Predictions of a model fitted to DFT (not simulated directly):

When Ba₂V₂OSe₂F₂ (P2₁/c) is calculated with ML-hybrid DFT (HSE06), the electronic part of the relative permittivity (εel) is 4.7.